Neural-network predictions (not simulated directly).

When GaNbP2O2F21 [C2/m] is calculated with ML-r2SCAN, the r2SCAN high-frequency relative permittivity is 2.07.